According to ML-r2SCAN+rVV10, amorphous Ti$_{39}$As$_{5}$Sb$_{24}$Te$_{32}$ (remark: a learned potential made the glass) has a mass density of 5.6 g/cc.

According to ML-r2SCAN+rVV10, amorphous 68.1Bi$_{2}$O$_{3}$·31.9GeO$_{2}$ (remark: a learned potential made the glass) has a mass density of 7.8 g/cc.

According to ML-r2SCAN+rVV10, amorphous Sb29S71 (remark: a learned potential made the glass) has a mass density of 3.6 g/cc.

At the ML-r2SCAN+rVV10 level, amorphous Cu66In21Zr13 oxide (remark: a learned potential made the glass) shows a mass density of 6.0 g/cc.

At the ML-r2SCAN+rVV10 level, amorphous 57.9Al$_{2}$O$_{3}$·29Ta$_{2}$O$_{5}$·13.1SiO$_{2}$ (remark: a learned potential made the glass) shows a mass density of 5.0 g/cc.

At the ML-r2SCAN+rVV10 level, amorphous Si$_{0.78}$La$_{0.22}$O$_{0.72}$N$_{0.78}$ (remark: a learned potential made the glass) shows a mass density of 3.8 g/cc.

At the ML-r2SCAN+rVV10 level, amorphous Si80Al20 oxynitride with 72% N (remark: a learned potential made the glass) shows a mass density of 3.0 g/cc.

At the ML-r2SCAN+rVV10 level, amorphous Ge$_{9}$Sb$_{21}$Se$_{70}$ (remark: a learned potential made the glass) shows a mass density of 4.8 g/cc.